# ML estimates for known or invented materials (not first-principles results)

Calculations on Nb2S (P4/nmm, No. 129) with ML-HSE06 yield a predicted E_gap of 0.00 eV. With ML-r²SCAN, we obtain for BaMg3O4 (P4/nmm, No. 129) (temperature: 300) a mean κ_lat at room temperature with no phonon–isotope scattering (r2SCAN phonon BTE) of 7.6 W/m·K. With ML-GGA-PBEsol, we obtain for Dy2Hf3BeFe4B17 (P-3m1, No. 164) (remark: 4f levels left out) a predicted E_gap of 0.00 eV. Calculations on CsKTiO3 (P21/m, No. 11) with ML-r²SCAN yield an E_f of -2.59 eV/atom. With ML-HSE06 + spin-orbit coupling, we obtain for Ga0.25In0.75As/In0.125Al0.6875Ga0.1875As0.625Sb0.375, pseudomorphic on In0.75Ga0.25As(001) (remark: this method failed a lab check) a VBM of In0.75Ga0.25As relative to In0.125Al0.6875Ga0.1875As0.625Sb0.375 of -0.05 eV. With ML-r²SCAN+rVV10, we obtain for Cs2Lu2Bi2Br7Cl7 (P-43m, No. 215) an effective mass of electrons of 1.06 m0. With ML-r²SCAN+rVV10, we obtain for non-crystalline Ca14.3Si11.6Al10.4Ge3.6O60.2 (remark: a learned potential made the glass) a mass per unit volume of 2.98 g/cc. Calculations on Ga0.6875Al0.3125P/Ga0.3125In0.6875As, pseudomorphic on InAs(001) with ML-HSE06 + spin-orbit coupling (remark: this method failed a lab check) yield a CBM of In0.6875Ga0.3125As relative to Al0.3125Ga0.6875P of -0.43 eV. Calculations on Rh6Sn5B2 (P-62m) with ML-r²SCAN yield an average linear thermal expansion coefficient at room temperature of 10.0 10⁻⁶/K. Calculations on the NbNOF6(112) surface (P-1, No. 2) with ML-r²SCAN+rVV10 yield an ionisation energy of 9.81 eV. With ML-r²SCAN+rVV10, we obtain for non-crystalline gallium-germanium-tellurium-selenium (40 at.% Ga, 5 at.% Ge, 51 at.% Te and 4 at.% Se) (remark: a learned potential made the glass) a per-atom formation energy of -0.28 eV/atom. With ML-r²SCAN+rVV10 with HSE06 band edges, we obtain for monolayer PtSe2 on CuZn(110) (remark: this method failed a lab check) an n-type barrier height of 0.89 eV.